Properties predicted by machine learning for possibly hypothetical materials (not calculations)

Fe(110) on SrMoO4(001) (scheelite structure) by ML-r²SCAN+rVV10 with HSE06 band edges → n-type SBH 0.86 eV
Al2SiO5(101)–Fe(110) interface by ML-r²SCAN+rVV10 with HSE06 band edges → n-type SBH 2.75 eV
ZnTiO3(10−14)–Ir(111) interface by ML-r²SCAN+rVV10 with HSE06 band edges → n-type SBH 1.84 eV
LaGaO3(010)–Pt(001) interface by ML-r²SCAN+rVV10 with HSE06 band edges → n-type SBH 3.30 eV
ZrSiO4(101)–CuPd(110) interface by ML-r²SCAN+rVV10 with HSE06 band edges → n-type SBH 3.42 eV
Re(0001) on SrO(001) (rock salt structure) by ML-r²SCAN+rVV10 with HSE06 band edges → n-type SBH 2.03 eV
KCl(110)–CuAu(101) interface by ML-r²SCAN+rVV10 with HSE06 band edges → n-type SBH 2.98 eV
CaMoO4(112)–Sc(0001) interface by ML-r²SCAN+rVV10 with HSE06 band edges → n-type SBH 0.57 eV